Predictions of a model fitted to DFT for known or invented materials (not simulated directly).

monoclinic KLaMn2SiO8 (space group C2/c, monoclinic) / ML-DFT-r2SCAN / splitting between the top valence band and the next same-spin band 0.00 eV
monoclinic Rb3Ce2YS6 (rubidium cerium yttrium sulfide) (space group C2/m, monoclinic) / ML-r2SCAN+rVV10 / splitting between the top valence band and the next same-spin band 0.36 eV
cubic Zn4Fe3CoF16 (zinc iron cobalt fluoride) (space group P2_13, cubic) / ML-r2SCAN+U+rVV10 / splitting between the top valence band and the next same-spin band 0.01 eV
monoclinic Mn2VTe3 (manganese vanadium telluride) (space group P2_1/m, monoclinic) / ML-r2SCAN+rVV10 / splitting between the top valence band and the next same-spin band 0.04 eV
monoclinic Ca2CoNbO6 (calcium cobalt niobium oxide) (space group P2_1/m, monoclinic) / ML-r2SCAN+U / splitting between the top valence band and the next same-spin band 0.00 eV
monoclinic RaEu2F8 (radium europium fluoride) (space group C2/m, monoclinic) / ML-DFT-r2SCAN / splitting between the top valence band and the next same-spin band 0.00 eV
monoclinic Fe2V5O15 (iron vanadium oxide) (space group Pc, monoclinic) / ML-r2SCAN+U / splitting between the top valence band and the next same-spin band 0.05 eV
orthorhombic Lu7Mg5Cu7SeS18 (space group Pnma, orthorhombic) / ML-DFT-r2SCAN / splitting between the top valence band and the next same-spin band 0.00 eV
tetragonal CrNbO4 (chromium niobium oxide) (space group I-4m2, tetragonal) / ML-r2SCAN+U / splitting between the top valence band and the next same-spin band 0.41 eV
monoclinic Ta2Cr2FeO9 (tantalum chromium iron oxide) (space group P2/c, monoclinic) / ML-r2SCAN+U / splitting between the top valence band and the next same-spin band 0.01 eV
monoclinic Cu2PdF9 (copper palladium fluoride) (space group C2/m, monoclinic) / ML-r2SCAN+U / splitting between the top valence band and the next same-spin band 0.12 eV
MgCrV(CO4)2(OH)2 (space group P-1) / ML-r2SCAN+U / splitting between the top valence band and the next same-spin band 0.08 eV
monoclinic GdFeGe2O7 (space group P2_1/c, monoclinic) / ML-r2SCAN+U / splitting between the top valence band and the next same-spin band 0.00 eV
rhombohedral AlFe2Co3O8 (aluminum iron cobalt oxide) (space group R3m, rhombohedral) / ML-r2SCAN+U / splitting between the top valence band and the next same-spin band 0.02 eV
tetragonal CrHfSbO6 (space group P4_2nm, tetragonal) / ML-r2SCAN+U / splitting between the top valence band and the next same-spin band 0.00 eV
triclinic FeMn4O12 (iron manganese oxide) (space group P-1, triclinic) / ML-r2SCAN+U / splitting between the top valence band and the next same-spin band 0.09 eV
orthorhombic Ba14CaMn8MoO34 (space group Pbcn, orthorhombic) / ML-r2SCAN+U / splitting between the top valence band and the next same-spin band 0.00 eV
monoclinic AgTiMoO6 (silver titanium molybdenum oxide) (space group C2/c, monoclinic) / ML-DFT-r2SCAN / splitting between the top valence band and the next same-spin band 0.01 eV
monoclinic Co2Sn2O7 (cobalt tin oxide) (space group C2/c, monoclinic) / ML-DFT-r2SCAN / splitting between the top valence band and the next same-spin band 0.01 eV
monoclinic TlGdMo2Se6 (thallium gadolinium molybdenum selenide) (space group P2_1/c, monoclinic) / ML-r2SCAN+rVV10 / splitting between the top valence band and the next same-spin band 0.06 eV
monoclinic K2MnBr4 (potassium manganese bromide) (space group P2_1/m, monoclinic) / ML-r2SCAN+U+rVV10 / splitting between the top valence band and the next same-spin band 0.01 eV
rhombohedral GdSbCl6 (space group R-3, rhombohedral) / ML-r2SCAN+rVV10 / splitting between the top valence band and the next same-spin band 0.73 eV
triclinic KCu2RuI8 (potassium copper ruthenium iodide) (space group P-1, triclinic) / ML-r2SCAN+rVV10 / splitting between the top valence band and the next same-spin band 0.05 eV
Tl2ZnMoO6 (space group P-1) / ML-r2SCAN+U / splitting between the top valence band and the next same-spin band 0.09 eV